Surrogate-model predictions

Within estimated r2SCAN, interstitial In atoms in the +3 charge state in Si3N4 (β-phase) is found to have a long-range migration barrier of 0.13 eV.
Within ML-predicted HSE06, substitutional La on the Ga site immediately neighbouring Zn at a site normally held by Ga in zinc-blende GaAs is found to have a complex binding energy with E_F at mid-gap of 0.06 eV.
Within ML-r2SCAN, the W_N–V_N complex in TaN (WC-type) is found to have a migration energy of 4.85 eV.
The N_O-Nb_Mg complex in rock-salt MgO was studied in ML-estimated HSE06, where its charge-neutral pair binding energy equals 4.09 eV.
Mg substituting for Si paired with Sc in place of one Si atom in alpha-quartz SiO2 (space group P3221) was studied in ML-HSE06 (remark: shallow levels aren't counted), where its ε(-1/-2) above the valence band maximum equals 4.02 eV.
The first-neighbour pair formed by the Al-on-Si substitution and Mg on the C sublattice in 4H-SiC (space group P63mc) was studied in ML-HSE06 (remark: shallow levels aren't counted), where its charge transition level (+1/0) below the conduction band minimum equals 2.04 eV.
Within ML-estimated HSE06, a single Sn atom replacing Al with one Ti atom in place of a host Al atom as its nearest neighbour in α-Al2O3 is found to have a fixed-charge binding energy for Sn_Al(-1) + Ti_Al(0) → Sn_Al–Ti_Al(-1) of 0.5 eV.
Interstitial C in the 0 charge state in La2O3 (space group P-3m1) (hexagonal) was studied in surrogate r2SCAN, where its activation energy for migration equals 1.58 eV.
Within estimated HSE06, the Br_Te-Be_i complex in zinc-blende CdTe is found to have an energy released by the reaction Br_Te(+1) + Be_i(+2) → Br_Te–Be_i(+3) of -0.57 eV.
Within ML-predicted HSE06, a defect pair of a vanadium interstitial and scandium at the gallium position in β-gallia is found to have a complex binding energy (positive if bound) for Sc_Ga× + vanadiumᵢ• -> (Sc_Ga–vanadiumᵢ)• of 0.16 eV.
Within surrogate r2SCAN, Pd in interstitial configuration, q = 0 in BN (zinc-blende) is found to have a migration energy of 1.49 eV.
Interstitially diffusing Cr, q = +2 in SiGe (space group F-43m) (ordered zinc-blende) was studied in estimated HSE06, where its migration enthalpy equals 0.81 eV.
Within ML-estimated HSE06, In substituting for Zr paired with La at a Zr site in baddeleyite (ZrO2) (remark: shallow levels aren't counted) is found to have a transition level for 0/-2 relative to the VBM of 1.31 eV.
P occupying one O site as a nearest neighbour of an interstitial F atom in bixbyite In2O3 (space group Ia-3) was studied in surrogate HSE06, where its binding energy for P_O(+5) + F_i(-1) → P_O–F_i(+4) equals 1.84 eV.
One Sc atom in place of a host Si atom next to Si substituting for Hf in hafnon (HfSiO4) was studied in surrogate HSE06, where its binding energy of the neutral pair equals 1.31 eV.
Within ML-predicted HSE06, an extra, interstitial C atom beside S substituting for O in tetragonal SnO (remark: shallow levels aren't counted) is found to have a charge transition level (+2/0) below the conduction band minimum of 0.12 eV.
Within estimated HSE06, a complex of an As atom occupying a Si site and a Pd_Si substitution in diamond cubic Si (space group Fd-3m) (remark: shallow levels aren't counted) is found to have a +1/0 level, VBM-referenced of 0.55 eV.
Lu occupying one Hf site as a nearest neighbour of one N atom in place of a host O atom in monoclinic HfO2 (space group P21/c) was studied in estimated HSE06, where its binding energy (positive if they attract) (Fermi level at mid-gap) equals -0.42 eV.
Si migration by the vacancy mechanism in AlN (space group P63mc) (wurtzite, on N's site, paired with a vacancy of N, charge +2) was studied in ML-r2SCAN, where its migration energy equals 3.67 eV.
The 1NN complex of the P-on-O substitution with K at a site normally held by Cu in cuprite (Cu2O) was studied in estimated HSE06, where its binding energy for K_Cu(0) + P_O(+1) → K_Cu–P_O(+1) equals 0.41 eV.
The 1NN complex of the F interstitial with the Be interstitial in α-Ge was studied in estimated HSE06 (remark: shallow levels aren't counted), where its thermodynamic charge transition level (+1/-1) from the valence band equals 0.69 eV.
Interstitially diffusing Bi, q = +3 in AlAs (zinc-blende) was studied in surrogate r2SCAN, where its rate-limiting migration barrier equals 1.51 eV.
Within estimated HSE06, a single B atom replacing Ga as a nearest neighbour of As occupying one Zn site in crystalline InGaZnO4, with Ga and Zn ordered in rows (remark: shallow levels aren't counted) is found to have a transition level below conduction band (+2/+1) of 1.15 eV.
Within ML-predicted HSE06, Mn on Ga's site next to Zn on In's site in In0.5Ga0.5As, with In and Ga in alternate (001) planes (the real alloy is mostly random) (remark: shallow levels aren't counted) is found to have a -1/-2 thermodynamic level (from VBM) of 0.43 eV.
Within estimated HSE06, interstitial Ga, q = +3 in ZnSe (zinc-blende) is found to have a migration barrier of 1.26 eV.
Within ML-predicted HSE06, C on O's site next to Hf on Ti's site in anatase TiO2 is found to have a binding energy with pair and constituents neutral of -0.15 eV.
One Lu atom in place of a host B atom with Fe at an interstitial site as its nearest neighbour in zinc-blende BAs was studied in surrogate HSE06 (remark: shallow levels aren't counted), where its thermodynamic +2/+1 level above the valence band equals 0.15 eV.
A single W atom replacing Ca next to Sn on the Ca sublattice in CaF2 (space group Fm-3m) was studied in ML-HSE06 (remark: shallow levels aren't counted), where its thermodynamic charge transition level (+2/+1) from the valence band equals 5.24 eV.
Within estimated HSE06, interstitial Cl next to the C-on-P substitution in zinc-blende InP is found to have a binding energy (positive if they attract) (C_P(-1) + Cl_i(+1) → C_P–Cl_i(0)) of 1.05 eV.
The Ti_Zr-H_i complex in Hf0.5Zr0.5O2 in hafnia's polar orthorhombic form, with Hf and Zr in alternate (001) planes was studied in surrogate HSE06, where its fixed-charge binding energy for Ti_Zr(-1) + H_i(+1) → Ti_Zr–H_i(0) equals 0.47 eV.
Zirconium migration by the interstitial mechanism in LiTaO3 (space group R3c) (rhombohedral, charge +4) was studied in ML-estimated r2SCAN, where its kinetic barrier to long-range diffusion equals 2.54 eV.
A complex of an interstitial C atom and the P_N substitutional defect at nearest-neighbour separation in wurtzite GaN was studied in ML-HSE06 (remark: shallow levels aren't counted), where its ε(+2/+1) − E_V equals 1.61 eV.